Machine-learning estimates, not calculations

formula  theory  remark  result
PdGa(100)/NbAs(103)  ML-predicted r2SCAN+rVV10  -  work of separation per unit area 1.7 J/m^2
Ce(111) bonded to Ti-terminated Ti2SC(0001)  ML-predicted r2SCAN+rVV10  this method has passed no lab check, and failed one on pairs that react  interface separation energy 2.9 J/m^2